Estimates, from a fitted model

For each compound: ML-estimated bandgap [electron volts]; ML-estimated modulus of compression [GPa]
AgH3S2O6: 4.33, 21.9
RbDy2Ag3O5: 2.96, 91
K3Y0.98Ce0.02P2O8 (space group P21/m): 7.85, 54
Mg3Fe6Ir3WO20: 1.40, 194
Na4Zn(SiSe3)2: 2.86, 27.9
Ba2CaSe0.95S0.05O6 (space group Fm-3m): 3.77, 123
Ba0.3Cd0.7Te: 1.82, 30.8
RbScCdSe3: 2.05, 30.2
Hg3AsS3: 2.02, 25.0
Hg(YSe2)2 (space group Fd-3m): 1.28, 62
Cu1.7Li0.3S4SnZn: 1.51, 66
GdAl3B3.8Sc0.2O12: 6.91, 185
Ce3WO7: 1.96, 121
CoI3: 1.85, 14.0
ZnMo0.3S0.7O4 (space group P2/c): 3.49, 66
HfSe1.8S0.2 (space group P-3m1): 1.18, 37.1
CsCuN3O6: 2.52, 21.1
ZnAg2SnGeS6: 2.12, 39.7
Ag2ZrF2(SO3)2: 3.53, 37.2
K2IrF0.3Cl5.7: 1.64, 16.5
SrTi0.6Zr0.4O3: 3.34, 156
CsRb3MnCl6: 5.22, 17.9
K3HgGeNO6: 3.26, 35.2
LiCaAs: 1.79, 46.2